Ta2BiAmO8 (space group Imm2, no. 44) was studied in ML-DFT-HSE06, where its estimated band gap equals 3.1 eV.

CoSrFe4O8 (space group Imm2) was studied in ML-DFT-HSE06, where its estimated band gap equals 2.8 eV.

Within ML-DFT-HSE06, C14H15NO (space group P-1, no. 2) is found to have an estimated band gap of 4.0 eV.

Mn2Fe3Co5Se9S6 (space group Pmn21) was studied in ML-DFT-HSE06, where its estimated band gap equals 0.1 eV.